Neural-network predictions (not first-principles results):

Ag3MoTe4 [P-6m2] | ML-r²SCAN | Drude plasma frequency 2.4 eV
CsSc2SbTe2 [P-3m1] | ML-DD-r2SCANH with spin-orbit coupling | predicted E_g 0.6 eV
GaAs0.8125P0.1875/GaAs0.875Sb0.125 heterojunction on a (001) GaAs substrate | ML-HSE06 + spin-orbit coupling (remark: this method failed a lab check) | valence band offset of the first layer with respect to the second layer -0.3 eV
Tl3In on amorphous ZrO2 | ML-r²SCAN (remark: a learned potential made the glass; this method failed a lab check) | effective work function 3.9 eV